Neural-network predictions for real and hypothetical materials (not first-principles results).

ML-r²SCAN run on ZnAlNbO5 [C2/c] finished: modulus of elasticity in shear = 57 GPa
ML-r²SCAN run on La₂Gd₃Mo₅P₆N₄ [P6₃/mmc, #194] finished: modulus of elasticity in shear = 88 GPa
ML-r²SCAN run on La₂Ni₅Zn₁₂ [R-3m, #166] finished: modulus of elasticity in shear = 44.5 GPa
ML-r²SCAN run on Ca₃Cr₃Ag₆GeOs [Fm-3m, #225] finished: modulus of elasticity in shear = 29.4 GPa
ML-r²SCAN run on Sr₃Hf₅O₃Au₅ [P4/mmm, #123] finished: modulus of elasticity in shear = 45.4 GPa
ML-GGA-PBEsol run on MgIn₂C₂ [P-3m1, #164] finished: modulus of elasticity in shear = 46.0 GPa
ML-r²SCAN run on CaNi₅P₂ [Immm, #71] finished: modulus of elasticity in shear = 71 GPa
ML-r2SCAN+U+rVV10 run on MgMn12Zn7O32 [P6322] finished: modulus of elasticity in shear = 73 GPa
ML-r²SCAN run on CdPdF6 [Fmmm] finished: modulus of elasticity in shear = 17.2 GPa
ML-r²SCAN run on KAuU₂V₂O₁₂ [Pc, #7] finished: modulus of elasticity in shear = 17.2 GPa
ML-r²SCAN run on Rh₄GeS₃ [Cmcm, #63] finished: modulus of elasticity in shear = 55 GPa
ML-r2SCAN+rVV10 run on AuOF₂ [C2/m, #12] finished: modulus of elasticity in shear = 10.0 GPa
ML-r²SCAN run on Rb₄HgS₃ [Cc, #9] finished: modulus of elasticity in shear = 6.5 GPa
ML-r²SCAN run on Al₆Ni₁₀Rh₅W₄ [Cmmm, #65] finished: modulus of elasticity in shear = 101 GPa
ML-r²SCAN run on Er₇Sc₇Al₂₉Pd [R3m, #160] finished: modulus of elasticity in shear = 70 GPa
ML-r²SCAN run on AcTeF [P6₃/mmc, #194] finished: modulus of elasticity in shear = 36.1 GPa
ML-GGA-PBEsol run on CaGa₂F₈ [P2₁/m, #11] finished: modulus of elasticity in shear = 28.1 GPa
ML-r²SCAN run on Mg₃Ti₂Ga₄Ge₂O₁₇ [P2₁, #4] finished: modulus of elasticity in shear = 70 GPa
ML-r²SCAN run on Pt₃AuInBi₂Te [P3m1, #156] finished: modulus of elasticity in shear = 24.8 GPa
ML-r²SCAN run on La₂MgGe₃ [Pnma, #62] finished: modulus of elasticity in shear = 41.4 GPa
ML-r²SCAN run on Tm₄SiO₂ [Cmcm, #63] finished: modulus of elasticity in shear = 64 GPa
ML-r²SCAN run on Mn4In4CoHg2Ge2 [P63mc] finished: modulus of elasticity in shear = 28.5 GPa
ML-r²SCAN run on Sr₄Tc₅C₁₅ [P4/m, #83] finished: modulus of elasticity in shear = 78 GPa
ML-r²SCAN run on Sr₃Yb₃Ta₂Si₁₄N₂₇ [P1, #1] finished: modulus of elasticity in shear = 94 GPa